Calculated results with some random noise added

Within approximate r²SCAN, $\mathrm{Ga_{i}}$ diffusion in corundum Al$_2$O$_3$ (q=+3) is found to have a 3D migration barrier of 2.7 eV.
The ($\mathrm{Al_{Zn}}$ + $\mathrm{Cl_{S}}$) complex in sphalerite (ZnS) was studied in approximate HSE06 (remark: the host may rearrange around Al_Zn–Cl_S(0)), where its complex binding energy (E$_F$ at the CBM, positive = bound) equals 0.49 eV.
Within approximate HSE06, the ($\mathrm{Sc_{Mg}}$ + $\mathrm{V_{O}}$) complex in MgO is found to have a (1+/0) charge transition level above the VBM of 5.1 eV.
$\mathrm{Br_{i}}$ diffusion in β-Ga$_2$O$_3$ (q=-1) was studied in approximate HSE06 (remark: In r2SCAN a form with the displaced host atom further from the guest, or the host further rearranged, lies up to 0.2 eV below the lowest compact form), where its migration barrier along [0 1 0] equals 0.83 eV.